Estimates, from a fitted model

# ML-estimated Young modulus [GPa]; ML-estimated thermal conductivity κ [W/(m K)]; ML-estimated enthalpy of formation [eV/at.]
PtMgOGe = 134 13.2 -1.41
Ti₀.₆₅Ta₀.₀₈₂₅Mn₀.₀₂₇₅V₀.₂₄C = 459 19.3 -0.83
Sr₈Cs₃In₄Se₅ = 37.1 1.71 -1.27
CaNdMgNbO₆ (space group I-4) = 198 2.11 -3.35
W₀.₂₃₁Ta₀.₀₉₉Fe₀.₂₂Al₀.₄₅ = 292 7.9 -0.27
BaGdSeO = 84 2.71 -2.73
K₁₉Al₆InO₂ = 12.5 4.42 -0.27
ZrMoCuC = 199 16.9 -0.39
Ta₀.₆₉Zr₀.₃₁C = 496 37.4 -0.87
C₀.₉₉₇₅Si₀.₀₀₂₅ = 1154 1842 -0.04
Sc₂Ti₂O₇ = 258 3.24 -3.56
ZrCoP = 291 9.6 -1.19
Zn₀.₈₅Sb₁.₁₅Ru₂.₀₄ = 206 21.3 -0.21
Zr₂.₈₃Ni₂Sn₀.₁₇ = 131 5.8 -0.48
Ti₀.₀₉V₀.₉₁C = 454 24.9 -0.55
H₅I₂N₃F₄ = 13.9 0.91 -0.62